crystal  space group  functional  result
Mg2Sb9Sn  P4/mmm  ML-r2SCAN  elastic stiffness C44 15 GPa
Sr2ScRh4As3  P-4m2  ML-r2SCAN  interband part of Im ε(ω) at a photon energy of 2 eV 14
Sr3HoNb6Zn3Se  P-3m1  ML-r2SCAN+rVV10  hyperbolic spectral bandwidth Δ(ħω) 0.00 eV
C6H12MnO14Sb2  P-1  ML-r2SCAN+U+rVV10 and HSE06  ionic part of the relative permittivity 3.2
Ca2Re2GeN  Immm  ML-r2SCAN  elastic stiffness C11 230 GPa
Ag2Y3  R-3  ML-r2SCAN  ρ·λ 32 ×10⁻¹⁶ Ω m²
ordered Ga0.25Al0.75N  Cm  ML-r2SCAN  K/μ 1.6
ScAlTeO6  P-31c  ML-r2SCAN  estimated logarithmic volume derivative of the minimum direct bandgap -5.0 eV
Ag2S  P4/nmm  ML-r2SCAN+rVV10  vibrational contribution to the free energy at 1000 K -517 meV/atom
RbCdZnBr5  C2/c  ML-r2SCAN+rVV10  hole density-of-states effective mass 5 m0
Mg3AsSb  R-3  ML-HSE06+D3  estimated direct gap Eg^dir 1.5 eV
LaFeRh2  R-3m  ML-r2SCAN  interband part of Im ε(ω) at a photon energy of 0.5 eV 61